CrTiN2 (space group Pnma, no. 62) was studied in ML-r2SCAN, where its bulk modulus equals 263 GPa.
Within ML-r2SCAN, Ba5Sc6O14 (space group Cmc21) is found to have a bulk modulus of 88 GPa.
Li2ZnGeTe4 (space group I-42m, no. 121) was studied in ML-r²SCAN+rVV10, where its bulk modulus equals 32 GPa.
NaYSi2Te2O12 (space group P-1, no. 2) was studied in ML-r²SCAN+rVV10, where its bulk modulus equals 109 GPa.
Ba2VBi3As8O28 (space group P1, no. 1) was studied in ML-r²SCAN+U, where its bulk modulus equals 49 GPa.
Within ML-r2SCAN, Ca4Zn2Si6Ir7Pt (space group R3m, no. 160) is found to have a bulk modulus of 145 GPa.
Within ML-r2SCAN, CaZrPd2 (space group P4/mmm, no. 123) is found to have a bulk modulus of 88 GPa.
Within ML-r2SCAN, La2YMnS5 (space group Cmc21, no. 36) is found to have a bulk modulus of 72 GPa.